β-Al1.25In0.5Ga0.25O3/β-(In0.125Ga0.875)2O3 interface on a (001) β-AlIn0.25Ga0.75O3 substrate
functional: an ML model of a dielectric-dependent hybrid with spin–orbit coupling
remark: this method failed a lab check
ΔEc (second layer relative to the first layer): -0.58 eV

SrSnO3/CaHf0.25Ti0.75O3 interface on a (001) LaAl0.75Ga0.25O3 substrate
functional: an ML model of a dielectric-dependent hybrid with spin–orbit coupling
remark: this method failed a lab check
ΔEc (second layer relative to the first layer): -0.14 eV